| formula | symmetry | method | remark | result |
|---|---|---|---|---|
| AsH<sub>4</sub>ReO<sub>4</sub> | No. 88 | ML-r2SCAN+rVV10 | - | m<sub>h</sub> 8 mₑ |
| K<sub>3</sub>Ra<sub>5</sub>O(001) slab | No. 129 | ML-r2SCAN | - | vacuum work function 2.2 eV |
| film of nickel monoaluminide (110) on Mg-terminated potassium magnesium fluoride (001) | - | ML-r2SCAN+rVV10 | this method failed a lab check | ideal work of separation 0.5 J/m^2 |
| SnTl<sub>2</sub>K<sub>2</sub>Br<sub>6</sub> | No. 12 | ML-HSE06 | - | estimated band gap 3.2 eV |
| GaAs/In0.375Al0.625P on GaAs0.9375P0.0625(001) | - | ML-HSE06 + spin-orbit coupling | this method failed a lab check | conduction-band offset (In<sub>0.375</sub>Al<sub>0.625</sub>P minus GaAs) 0.0 eV |
| PbRbF<sub>3</sub> | No. 221 | ML-r2SCAN | - | formation enthalpy -2.6 eV per atom |
| YGa<sub>2</sub>As<sub>3</sub> | No. 119 | ML-r2SCAN+rVV10 | without LO-TO splitting | ω<sub>max</sub>(Γ) 260 cm⁻¹ |
| Rb2PtRh2S4 | Fmmm | ML-r2SCAN | - | m<sub>h</sub> 1.8 mₑ |
| Ba<sub>4</sub>Ge<sub>11</sub>O<sub>26</sub> | No. 1 | ML-r2SCAN | - | ε(0) 11 |
| CaScCF | P63mc | ML-r2SCAN | - | incompressibility 93 GPa |
| CdSc<sub>4</sub>S<sub>2</sub>(011) slab | No. 63 | ML-PBEsol | - | surface energy γ 1.2 J/m^2 |
| film of strontium(111) on lead fluoride (110) | - | ML-r2SCAN+rVV10 | this method failed a lab check | ideal work of separation 1.9 J/m^2 |
| RhSn<sub>2</sub>/In<sub>2</sub>AsP(001) interface | - | ML-r2SCAN | - | interfacial energy 0.8 J/m^2 |
| Ca3CrO5 | P4/nmm | ML-r2SCAN+U | - | m<sub>e</sub>* 5 mₑ |
| C14H14La2NiO5S2 | P-1 | ML-HSE06 | - | estimated band gap 3.2 eV |
| Mn<sub>4</sub>Hg<sub>2</sub>O<sub>9</sub> | No. 2 | ML-r2SCAN+U | - | estimated band gap 0.9 eV |